Learned estimates of DFT results for real and hypothetical materials

When C$_{13}$H$_{19}$NO$_{7}$ (#4) is calculated with ML-r²SCAN+rVV10, the m$_{e}$* is 10.3 m_0.

When BiK$_{8}$O$_{32}$Sr$_{8}$V$_{7}$ (#1) is calculated with ML-DFT-r2SCAN, the m$_{e}$* is 5.8 m_0.

We ran ML-r²SCAN+U on As$_{4}$CuFe$_{2}$InO$_{16}$ (#7) and found that its m$_{e}$* is 13.5 m_0.

We ran ML-DFT-r2SCAN on KNbMoS2F6 (P1) and found that its m$_{e}$* is 11.6 m_0.

When BiS$_{3}$Y (#161) is calculated with ML-DFT-r2SCAN, the m$_{e}$* is 0.94 m_0.

We ran ML-r²SCAN+U on AgCaCoF$_{6}$ (#9) and found that its m$_{e}$* is 34 m_0.

When Na$_{6}$Se$_{8}$VW (#216) is calculated with ML-DFT-r2SCAN, the m$_{e}$* is 4.4 m_0.

When K2Rb3P20N35 (Pmc21) is calculated with ML-DFT-r2SCAN, the m$_{e}$* is 1.06 m_0.